## amorphous Ta51Ti25Si24 oxide
ML-r2SCAN+rVV10 results
remark: a learned potential made the glass
formation energy E_f: -3.06 eV atom⁻¹